Estimated by a model fitted to DFT

Calculations on Mn on Hf's site next to a vacancy of O in monoclinic HfO2 (P21/c) with ML-DFT-HSE06 yield a binding energy (positive if they attract) (Mn_Hf(-2) + v_O(+1) → Mn_Hf–v_O(-1)) of 1.35 eV.

With ML-predicted DFT-HSE06, we obtain for In on Ca's site next to interstitial vanadium (V, which isn't a vacancy) in CaF2 (Fm-3m) (remark: shallow levels aren't counted) a transition level above valence band (+3/+2) of 4.65 eV.

With ML-estimated DFT-HSE06, we obtain for the complex formed by H at a substitutional site and Ga at a substitutional site in cubic C (Fd-3m) a binding energy (positive if they attract) (between neutral defects) of 4.91 eV.

Calculations on the complex formed by a La substitutional on Hf and a Be substitutional on Zr in monoclinic ZrHfO4 (Pc) (atomically ordered alloy) with ML-predicted DFT-HSE06 yield a binding energy (positive if they attract) (Be_Zr(-2) + La_Hf(-1) → Be_Zr–La_Hf(-3)) of 0.23 eV.

With ML-predicted DFT-HSE06, we obtain for the complex formed by a S substitutional on O and a Na substitutional on Zr in monoclinic ZrO2 (P21/c) a binding energy (positive if they attract) (Na_Zr(-3) + S_O(0) → Na_Zr–S_O(-3)) of 0.67 eV.

Calculations on the complex formed by a Si self-interstitial and N at a substitutional site in diamond cubic Si with surrogate DFT-HSE06 yield a binding energy (positive if they attract) (N_Si(-1) + Si_i(0) → N_Si–Si_i(-1)) of 3.81 eV.

With ML-estimated DFT-HSE06, we obtain for the complex formed by vanadium at an interstitial site and a Ba substitutional on Zn in zincite (ZnO) a binding energy (positive if they attract) (between neutral defects) of 0.11 eV.

With estimated DFT-HSE06, we obtain for the complex formed by H at an interstitial site and a Nb substitutional on In in bixbyite In2O3 (Ia-3) (remark: shallow levels aren't counted) a transition level above valence band (+3/+1) of 2.57 eV.

With estimated DFT-HSE06, we obtain for P on Se's site next to Zn on W's site in 2H-WSe2 (P63/mmc) (remark: shallow levels aren't counted) a transition level above valence band (-1/-2) of 0.99 eV.

Calculations on the complex formed by an Y substitutional on Ga and a Ga-on-N antisite in wurtzite GaN with ML-estimated DFT-HSE06 (remark: shallow levels aren't counted) yield a transition level below conduction band (0/-1) of 0.66 eV.

With surrogate DFT-HSE06, we obtain for interstitial Cr diffusion in rutile SnO2 (P42/mnm) (charge state +2) a migration barrier of 1 eV.

With ML-predicted DFT-HSE06, we obtain for the complex formed by a Zn substitutional on Si and a Hf substitutional on Si in β-Si3N4 a binding energy (positive if they attract) (Hf_Si(-1) + Zn_Si(-2) → Hf_Si–Zn_Si(-3)) of -0.85 eV.

Calculations on Br migration by the vacancy mechanism in MgO (Fm-3m) (rock-salt, on O's site, paired with a vacancy of O, charge +1) with estimated DFT-r2SCAN yield a migration barrier of 4.72 eV.

Calculations on interstitial Fe diffusion in orthorhombic Si2N2O (Cmc21) (charge state +3) with surrogate DFT-HSE06 yield a migration barrier of 0.67 eV.

Calculations on the complex formed by a Mg substitutional on C and a Ga substitutional on Si in 4H-SiC with ML-DFT-HSE06 (remark: shallow levels aren't counted) yield a transition level above valence band (-1/-2) of 2.23 eV.

Calculations on Ca on Zn's site next to S on Se's site in zinc-blende ZnSe (F-43m) with ML-estimated DFT-HSE06 yield a binding energy (positive if they attract) (Ca_Zn(0) + S_Se(0) → Ca_Zn–S_Se(0)) of 0.17 eV.